Machine-learning estimates, not calculations

Task: estimate the ML-HSE06 result for the 1NN complex of the Mn interstitial with C at a site normally held by Si in β-Si3N4 (remark: shallow levels aren't counted).
Answer: thermodynamic +2/+1 level above the valence band 1.46 eV

Q: What does surrogate HSE06 give for the nearest-neighbour configuration of Ga at a site normally held by Hf and a single Sc atom replacing Hf in Hf0.5Zr0.5O2 in hafnia's polar orthorhombic form, with Hf and Zr in alternate (001) planes (remark: shallow levels aren't counted)?
A: The 0/-2 ionization level above the VBM is 1.24 eV.

Task: estimate the surrogate r2SCAN result for Br on the Si site paired with a Si vacancy in fluorite-type NiSi2.
Answer: migration barrier 1.61 eV

Q: What does ML-predicted HSE06 give for S on Se's site next to Y on Zn's site in zinc-blende ZnSe?
A: The binding energy (attraction positive) for S_Se(0) + Y_Zn(+1) → S_Se–Y_Zn(+1) is 0.14 eV.

Task: estimate the ML-HSE06 result for Te hopping via vacancies in HfSiO4 in I41/amd (zircon-type, on O's site, paired with a vacancy of O, charge +2).
Answer: diffusion barrier 3.57 eV

Task: estimate the ML-predicted HSE06 result for a nearest-neighbor pair of zirconium on the boron site and a S_N substitution in cubic BN (remark: shallow levels aren't counted).
Answer: energy of the +1/0 transition below the conduction band bottom 1.85 eV

Q: What does surrogate HSE06 give for a complex of nitrogen at a silicon site and a Be_i interstitial in diamond cubic Si (remark: shallow levels aren't counted)?
A: The (+1/-1) level measured from the valence band maximum is 1.02 eV.

Q: What does ML-predicted HSE06 give for B at a site normally held by Ga with N at an interstitial site as its nearest neighbour in β-Ga2O3?
A: The association energy for B_Ga(+1) + N_i(+2) + h⁺ → B_Ga–N_i(+4) is 1.43 eV.

Task: estimate the estimated HSE06 result for C replacing an O atom next to a Se_O substitution in monoclinic ZrO2 (remark: shallow levels aren't counted).
Answer: location of ε(+6/+4) above the valence band edge 2.54 eV

Task: estimate the ML-estimated HSE06 result for O at a C site paired with a Zn atom occupying a C site in diamond (C) (remark: shallow levels aren't counted).
Answer: depth of the 0/-1 level below the CBM 3.14 eV

Task: estimate the ML-predicted HSE06 result for F on O's site next to Li on Al's site in α-Al2O3.
Answer: defect-pair binding energy for F_O(+1) + Li_Al(+1) → F_O–Li_Al(+2) 0.37 eV

Q: What does ML-estimated HSE06 give for a nearest-neighbor pair of an extra, interstitial Hf atom and N on the O site in HfO2 in Pca21 (remark: shallow levels aren't counted)?
A: The +7/+5 level, VBM-referenced is 0.96 eV.